Estimates for ideal, clean interfaces

surrogate r2SCAN+rVV10 run on film of NiS(10-11) on LaNbO4(010) (remark: this method failed a lab check: work of separation) finished: interface separation energy = 0.42 J/m2
surrogate r2SCAN+rVV10 run on Co(0001) on Pd-ended PdCoO2(0001) (delafossite structure) (remark: this method has passed no lab check, and failed one on pairs that react) finished: work of interfacial separation per unit area = 4.91 J/m2
surrogate r2SCAN+rVV10 run on film of CaBr2(110) on YNiBi(110) finished: interface separation energy = 0.65 J/m2
surrogate r2SCAN+rVV10 run on film of AlAs(111)B on SrF2(111) finished: interface separation energy = 0.64 J/m2
surrogate r2SCAN+rVV10 run on film of ZrC(100) on NiB(010) finished: interface separation energy = 2.5 J/m2
surrogate r2SCAN+rVV10 run on film of monoclinic MoO2(010) on Ag(111) finished: interface separation energy = 0.8 J/m2
surrogate r2SCAN+rVV10 run on CoAl(110) bonded to Sn-ended SrSnO3(010) (orthorhombic perovskite type) (remark: this method failed a lab check: a work of adhesion's change between two substrates) finished: work of interfacial separation per unit area = 2.13 J/m2
surrogate r2SCAN+rVV10 run on I4/mcm Zr2Ni(211) on Pm-3m HfRu(110) finished: interface separation energy = 4.15 J/m2